BiOBr monolayer contacted by graphite; ML-r²SCAN+rVV10; work of adhesion W$_{adh}$ for rigid separation: 0.26 J/m2
PtTe$_{2}$ monolayer contacted by Sb(0001); ML-r²SCAN+rVV10; work of adhesion W$_{adh}$ for rigid separation: 0.31 J/m2
PbI$_{2}$ monolayer contacted by NbSe$_{2}$; ML-r²SCAN+rVV10; work of adhesion W$_{adh}$ for rigid separation: 0.20 J/m2
PdS$_{2}$ monolayer contacted by NbSe$_{2}$; ML-r²SCAN+rVV10; work of adhesion W$_{adh}$ for rigid separation: 0.30 J/m2